Surrogate-model predictions (not first-principles results).

When Cu5AuZn4 (Pmm2) is calculated with ML-r2SCAN, the average acoustic velocity is 2.2 km/s.
When In2Ba3Se6 (Cmmm) is calculated with ML-r2SCAN+rVV10, the average acoustic velocity is 2.0 km/s.
When Cu3Al3MnHfSr2 (P4/nmm) is calculated with ML-r2SCAN, the average acoustic velocity is 2.7 km/s.
We ran ML-r2SCAN on YbEr4Hf4Ir2Pd (C2/m) and found that its average acoustic velocity is 1.9 km/s.
When BiY5S4 (Immm) is calculated with ML-r2SCAN, the average acoustic velocity is 3.2 km/s.
We ran ML-r2SCAN+rVV10 on KTl2Hg3Cl13 (C2/m) and found that its average acoustic velocity is 1.4 km/s.
We ran ML-r2SCAN on Sc2MgGe2O7 (P-421m) and found that its average acoustic velocity is 3.9 km/s.
We ran ML-r2SCAN on Sr2Pt2Al (C2/c) and found that its average acoustic velocity is 2.2 km/s.
When Ca3Y2Ge4O14 (I4/mmm) is calculated with ML-r2SCAN, the average acoustic velocity is 4.6 km/s.
When TiNaO4 (P21/m) is calculated with ML-r2SCAN, the average acoustic velocity is 3.1 km/s.
When BaLaAl3O7 (Cmm2) is calculated with ML-r2SCAN, the average acoustic velocity is 3.9 km/s.
When GaRuNiTa (F-43m) is calculated with ML-r2SCAN, the average acoustic velocity is 2.8 km/s.
We ran ML-r2SCAN+rVV10 on Gd5Ac8Sb4Te4As3 (P4/mmm) and found that its average acoustic velocity is 2.2 km/s.
We ran ML-r2SCAN on BiZr5 (C2/m) and found that its average acoustic velocity is 2.4 km/s.
When GaRhSc2 (P4/mmm) is calculated with ML-r2SCAN, the average acoustic velocity is 2.9 km/s.
When Y5AsS4 (Immm) is calculated with ML-r2SCAN, the average acoustic velocity is 3.6 km/s.
When AlMgZr (P-62m) is calculated with ML-r2SCAN, the average acoustic velocity is 4.2 km/s.
We ran ML-r2SCAN on EuIrIn (Pnma) and found that its average acoustic velocity is 1.8 km/s.
When Al4RuYSi2 (P4/mmm) is calculated with ML-r2SCAN, the average acoustic velocity is 4.1 km/s.
We ran ML-r2SCAN on Mg9YPd2 (R-3m) and found that its average acoustic velocity is 3.3 km/s.
When Ag2GeMoO6 (P-31c) is calculated with ML-r2SCAN, the average acoustic velocity is 2.0 km/s.
We ran ML-r2SCAN on LaNiRhSi2 (P4/nmm) and found that its average acoustic velocity is 3.8 km/s.
When Mg2BaCl6 (P-31m) is calculated with ML-r2SCAN+U, the average acoustic velocity is 2.4 km/s.
When Ca2Pt3CrAl4 (P31m) is calculated with ML-r2SCAN, the average acoustic velocity is 2.3 km/s.
We ran ML-r2SCAN+rVV10 on C6H12CuW2O8 (Fdd2) and found that its average acoustic velocity is 2.1 km/s.
When Sr3RhN3 (P63/m) is calculated with ML-r2SCAN, the average acoustic velocity is 3.1 km/s.
We ran ML-r2SCAN on Ga2Cr2Th (I4/mmm) and found that its average acoustic velocity is 2.9 km/s.
When RuMg3Er2 (P4/mmm) is calculated with ML-r2SCAN, the average acoustic velocity is 2.6 km/s.
When V3Ba3O8 (P-1) is calculated with ML-r2SCAN+U, the average acoustic velocity is 3.5 km/s.
When SmCs3Sb5Te2 (P21/c) is calculated with ML-r2SCAN+rVV10, the average acoustic velocity is 1.5 km/s.
We ran ML-r2SCAN on Sn6Fe7Er4 (Im-3m) and found that its average acoustic velocity is 2.7 km/s.
We ran ML-r2SCAN+rVV10 on TaTeAs (P3m1) and found that its average acoustic velocity is 2.0 km/s.